Properties predicted by machine learning for real and hypothetical materials

formula, space group, system, theory, energy cost of swapping two nearby atoms [eV]
cubic CoNiP, #216, "Ni_P–P_Ni double antisite, charge: 0", ML-DFT-r2SCAN, 3.2